Predictions of a model fitted to DFT for known or invented materials (not first-principles results):

When amorphous Fe58Zr8B34 (at.%) is calculated with ML-r2SCAN (remark: a learned potential made the glass; the modulus is about 15% above a fully relaxed glass's), the Young's modulus of elasticity is 195 GPa.

When amorphous (SnO2)0.649(SiO2)0.287(In2O3)0.064 is calculated with ML-r²SCAN+rVV10 (remark: a learned potential made the glass), the Young's modulus of elasticity is 101 GPa.

We ran ML-r²SCAN+rVV10 on amorphous (ZrO2)0.658(Nb2O5)0.188(Al2O3)0.107(Ta2O5)0.047 (remark: a learned potential made the glass) and found that its Young's modulus of elasticity is 117 GPa.

When amorphous Ge31Te52Se17 (at.%) is calculated with ML-r²SCAN+rVV10 (remark: a learned potential made the glass), the Young's modulus of elasticity is 20.1 GPa.

We ran ML-r²SCAN+rVV10 on amorphous As20Sb28Te52 (at.%) (remark: a learned potential made the glass) and found that its Young's modulus of elasticity is 21.3 GPa.

We ran ML-r2SCAN on amorphous Ni79Zr10N11 (at.%) (remark: a learned potential made the glass; the modulus is about 15% above a fully relaxed glass's) and found that its Young's modulus of elasticity is 123 GPa.

We ran ML-r²SCAN+rVV10 on amorphous (SiO2)0.684(K2O)0.204(Lu2O3)0.066(B2O3)0.046 (remark: a learned potential made the glass) and found that its Young's modulus of elasticity is 41.6 GPa.

When amorphous Ag18As25Se57 (at.%) is calculated with ML-r²SCAN+rVV10 (remark: a learned potential made the glass), the Young's modulus of elasticity is 24.1 GPa.

We ran ML-r²SCAN+rVV10 on amorphous H38N30B26C6 (2.007 g/cm3) (remark: a learned potential made the glass) and found that its Young's modulus of elasticity is 135 GPa.

When amorphous C55B38H7 (2.944 g/cm3) is calculated with ML-r²SCAN+rVV10 (remark: a learned potential made the glass), the Young's modulus of elasticity is 553 GPa.

We ran ML-r²SCAN+rVV10 on amorphous C63H37 (1.738 g/cm3) (remark: a learned potential made the glass) and found that its Young's modulus of elasticity is 102 GPa.

We ran ML-r²SCAN+rVV10 on amorphous Hf7Ge24Te69 (at.%) (remark: a learned potential made the glass) and found that its Young's modulus of elasticity is 22.7 GPa.

When melt-quenched amorphous HfO2-SiO2-Nb2O5-Ta2O5 (40.2 mol% SiO2, 10.3 mol% Nb2O5 and 4.6 mol% Ta2O5, balance HfO2) is calculated with ML-r²SCAN+rVV10 (remark: a learned potential made the glass), the Young's modulus of elasticity is 88 GPa.

When amorphous Al0.5Ba0.3Si0.2O1.055N0.264 is calculated with ML-r²SCAN+rVV10 (remark: a learned potential made the glass), the Young's modulus of elasticity is 83 GPa.

We ran ML-r²SCAN+rVV10 on amorphous (ZnO)0.684(In2O3)0.263(Ta2O5)0.053 (remark: a learned potential made the glass) and found that its Young's modulus of elasticity is 101 GPa.

We ran ML-r2SCAN on amorphous Co45La38Ni11Zr6 (at.%) (remark: a learned potential made the glass; the modulus is about 15% above a fully relaxed glass's) and found that its Young's modulus of elasticity is 44.6 GPa.

When amorphous In19Si5Te63Se13 (at.%) is calculated with ML-r²SCAN+rVV10 (remark: a learned potential made the glass), the Young's modulus of elasticity is 21.3 GPa.

When amorphous Si97Ti3 oxide is calculated with ML-r²SCAN+rVV10 (remark: a learned potential made the glass), the Young's modulus of elasticity is 66 GPa.

We ran ML-r²SCAN+rVV10 on amorphous Bi9Se91 (at.%) (remark: a learned potential made the glass) and found that its Young's modulus of elasticity is 13.2 GPa.

We ran ML-r²SCAN+rVV10 on amorphous Si0.46Al0.41B0.13O1.258N0.315 (remark: a learned potential made the glass) and found that its Young's modulus of elasticity is 115 GPa.

We ran ML-r²SCAN+rVV10 on amorphous Fe63Si37 at 2.310 g/cm³ (remark: a learned potential made the glass) and found that its Young's modulus of elasticity is 190 GPa.

When amorphous Co67Si18P15 (at.%) is calculated with ML-r2SCAN (remark: a learned potential made the glass; the modulus is about 15% above a fully relaxed glass's), the Young's modulus of elasticity is 182 GPa.

We ran ML-r²SCAN+rVV10 on amorphous Sb51Te38S11 (remark: a learned potential made the glass) and found that its Young's modulus of elasticity is 22.6 GPa.

We ran ML-r²SCAN+rVV10 on amorphous (Al2O3)0.408(PbO)0.592 (remark: a learned potential made the glass) and found that its Young's modulus of elasticity is 58 GPa.

We ran ML-r²SCAN+rVV10 on amorphous Si65Lu35 oxide (remark: a learned potential made the glass) and found that its Young's modulus of elasticity is 80 GPa.

When amorphous Zr22Ta21Si41B16 (at.%) is calculated with ML-r2SCAN (remark: a learned potential made the glass; the modulus is about 15% above a fully relaxed glass's), the Young's modulus of elasticity is 174 GPa.

When amorphous Ag5Ge28Te54S13 (at.%) is calculated with ML-r²SCAN+rVV10 (remark: a learned potential made the glass), the Young's modulus of elasticity is 24.3 GPa.

When amorphous S63Ta31W6 oxide is calculated with ML-r²SCAN+rVV10 (remark: a learned potential made the glass), the Young's modulus of elasticity is 55 GPa.

We ran ML-r2SCAN on amorphous Ni67Nb14Si12B7 (at.%) (remark: a learned potential made the glass; the modulus is about 15% above a fully relaxed glass's) and found that its Young's modulus of elasticity is 141 GPa.

When amorphous In58Ga26Cr16 oxide is calculated with ML-r²SCAN+rVV10 (remark: a learned potential made the glass), the Young's modulus of elasticity is 104 GPa.

We ran ML-r²SCAN+rVV10 on amorphous W33Sb40Se27 (at.%) (remark: a learned potential made the glass) and found that its Young's modulus of elasticity is 53 GPa.

We ran ML-r²SCAN+rVV10 on amorphous (B2O3)0.526(La2O3)0.198(GeO2)0.276 (remark: a learned potential made the glass) and found that its Young's modulus of elasticity is 60 GPa.